Q: What does ML-r²SCANh give for NaK(ClO4)2 (space group R-3m)?
A: The predicted band gap with spin-orbit coupling is 7.71 eV.

Task: estimate the ML-r2SCAN result for monoclinic La6PSe5 (space group C2/m, monoclinic).
Answer: universal anisotropy index 2.41

Task: estimate the ML-r²SCAN+rVV10 result for F-43m SiC(100) on P-62m SrP(10-10).
Answer: interface dipole 3.16 eV

Task: estimate the ML-r²SCAN, against HSE06's band edges result for a H interstitial defect in hexagonal ZnTe (space group P63mc, hexagonal).
Answer: defect's deepest level, from the nearer band edge 1.00 eV

Q: What does ML-r2SCAN give for tetragonal ScPtZnGe2 (space group I-4m2, tetragonal)?
A: The least unscreened plasma energy over polarisations is 3.62 eV.

Task: estimate the ML-r2SCAN result for tetragonal BaIr2As2 (space group P4/nmm, tetragonal).
Answer: sunlight absorbed by an opaque piece 49.1 %

Q: What does ML-r²SCAN+U shifted to the HSE06 gap give for triclinic LiAlMo2O8 (space group P-1, triclinic)?
A: The onset of direct absorption at 10 per μm is 5.50 eV.

Task: estimate the ML-r2SCAN result for ScTi3MnVPdRh9 (space group Cm).
Answer: spin polarisation of current -4 %